Surrogate-model predictions for known or invented materials

At the ML-r²SCANh level, monoclinic lithium tungstate (Li$_2$WO$_4$) (C2/m) shows an optical permittivity ε$_{opt}$ of 3.41.
At the ML-DFT-HSE06 level, triclinic Lu$_4$Ti$_3$O$_{12}$ (P$\bar{1}$) shows an optical permittivity ε$_{opt}$ of 4.50.
According to ML-r²SCAN and HSE06, monoclinic CuV(SO$_4$)$_2$ (P2$_1$/m) has an optical permittivity ε$_{opt}$ of 3.29.
According to ML-DFT-HSE06, tetragonal BiGaS$_3$ (P4mm) has an optical permittivity ε$_{opt}$ of 7.51.
According to ML-HSE06, on the structure from r²SCAN+rVV10, NaBe3Ge3Sb6P7 (P3) has a high-frequency dielectric constant (HSE06) of 11.0.
According to ML-DFT-r2SCAN, CsTlAg2TeSe (C2/c) has a r2SCAN electronic dielectric constant of 7.77.
At the ML-DFT-HSE06 level, CdSe (F-43m) shows an optical permittivity ε$_{opt}$ of 6.10.
According to ML-DFT-HSE06, trigonal HgZnSe$_2$ (P3c1) has an optical permittivity ε$_{opt}$ of 7.81.